Machine-learning estimates, not calculations

According to ML-r2SCAN+rVV10, a hexagonal Si₃N₄(101̄0)/Ge₂ON₂(110) stack has an interface separation energy of 1.78 J m⁻².
According to ML-r2SCAN+rVV10, a CuTe(001)/BaCu₂S₂(001) stack (remark: this method failed a lab check: work of separation) has an interface separation energy of 0.57 J m⁻².
At the ML-r2SCAN+rVV10 level, Fd-3m ScNi2(110) on P63/mmc InSe(0001) (remark: this method failed a lab check: work of separation) shows an interface separation energy of 1.69 J m⁻².
According to ML-r2SCAN+rVV10, P-6m2 MoC(11-20) on Pm-3m YZn(110) has an interface separation energy of 3.83 J m⁻².
At the ML-r2SCAN+rVV10 level, a ZrIr₃(100)/NbIr₃(100) stack shows an interface separation energy of 8.01 J m⁻².
At the ML-r2SCAN+rVV10 level, a TaVO₅(100)/Hf₂N₂S(011̄1) stack shows an interface separation energy of 0.61 J m⁻².
At the ML-r2SCAN+rVV10 level, AgMg(110) on OsB2(210) (ruthenium diboride structure) (remark: this method has passed no lab check, and failed one on pairs that react) shows a work of interfacial separation per unit area of 2.44 J m⁻².
At the ML-r2SCAN+rVV10 level, R-3m PdCoO2(01-12) on P63mc ZnO(10-10) (remark: this method failed a lab check: work of separation) shows an interface separation energy of 1.37 J m⁻².
At the ML-r2SCAN+rVV10 level, a CuSe₂(010)/CsS(011) stack (remark: this method failed a lab check: work of separation) shows an interface separation energy of 0.32 J m⁻².
According to ML-r2SCAN+rVV10, a LaZn₅(0001)/Ta₂N(112̄1̄) stack has an interface separation energy of 2.95 J m⁻².
According to ML-r2SCAN+rVV10, a K₂Te(110)/Ga₇Te₁₀(011̄2) stack has an interface separation energy of 0.59 J m⁻².
At the ML-r2SCAN+rVV10 level, W(110) on B-ended ZrB2(0001) (aluminium diboride structure) (remark: this method has passed no lab check, and failed one on pairs that react) shows a work of interfacial separation per unit area of 6.11 J m⁻².
According to ML-r2SCAN+rVV10, an AgTcO₄(101)/GdNbO₄(110) stack has an interface separation energy of 1.42 J m⁻².
According to ML-r2SCAN+rVV10, an YPt₃(100)/Cu₃TaTe₄(100) stack (remark: this method failed a lab check: work of separation) has an interface separation energy of 1.6 J m⁻².
At the ML-r2SCAN+rVV10 level, F-43m NbFeSb(110) on Pm-3m BaSnO3(100) shows an interface separation energy of 2.3 J m⁻².
At the ML-r2SCAN+rVV10 level, a ScSi(010)/RbLuS₂(101̄4) stack (remark: this method failed a lab check: work of separation) shows an interface separation energy of 1.05 J m⁻².
At the ML-r2SCAN+rVV10 level, a ThN(100)/Cu₂ZnGeTe₄(001) stack (remark: this method failed a lab check: work of separation) shows an interface separation energy of 1.91 J m⁻².
According to ML-r2SCAN+rVV10, a Ta₂B(211)/PtSe₂(0001) stack has an interface separation energy of 1.91 J m⁻².
According to ML-r2SCAN+rVV10, Fm-3m PbS(111) on C2221 Y3TaO7(110) has an interface separation energy of 0.57 J m⁻².
According to ML-r2SCAN+rVV10, a Zr₂Ni(211)/BP(100) stack (remark: this method failed a lab check: work of separation) has an interface separation energy of 4.27 J m⁻².
At the ML-r2SCAN+rVV10 level, a TaGe₂(0001)/Ni₃Se₂(101̄1) stack shows an interface separation energy of 2.12 J m⁻².
At the ML-r2SCAN+rVV10 level, Fm-3m Pt(100) on I4/mcm Mo5Si3(110) shows an interface separation energy of 5.19 J m⁻².
At the ML-r2SCAN+rVV10 level, Fm-3m Ni(100) on R-3m RbHoO2(0001) (remark: this method failed a lab check: work of separation) shows an interface separation energy of 0.46 J m⁻².
According to ML-r2SCAN+rVV10, P-62m Pd2Si(10-10) on R-3m PdCoO2(0001) has an interface separation energy of 4.24 J m⁻².
At the ML-r2SCAN+rVV10 level, a HfRu(100)/VN(100) stack shows an interface separation energy of 3.68 J m⁻².
According to ML-r2SCAN+rVV10, Os(0001) deposited on NiSi(011) (MnP structure) (remark: this method has passed no lab check, and failed one on pairs that react) has a work of interfacial separation per unit area of 4.29 J m⁻².
At the ML-r2SCAN+rVV10 level, a V₃Sb(110)/Y₂Ti₂O₇(110) stack (remark: this method failed a lab check: work of separation) shows an interface separation energy of 2.25 J m⁻².
At the ML-r2SCAN+rVV10 level, a TiCoSb(100)/LiRhO₂(101̄4) stack shows an interface separation energy of 2.48 J m⁻².
At the ML-r2SCAN+rVV10 level, an In₄Sn₃O₁₂(001)/LuNiSb(110) stack shows an interface separation energy of 2.32 J m⁻².
According to ML-r2SCAN+rVV10, Sb(0001) deposited on Y₂Si₂O₇(110) (thortveitite structure) (remark: this method failed a lab check: a work of adhesion's change between two substrates) has a work of interfacial separation per unit area of 0.32 J m⁻².
At the ML-r2SCAN+rVV10 level, a Rb₂HgO₂(101)/CsAu(110) stack shows an interface separation energy of 0.41 J m⁻².
At the ML-r2SCAN+rVV10 level, a PbTe(100)/LiRhO₂(101̄4) stack shows an interface separation energy of 0.98 J m⁻².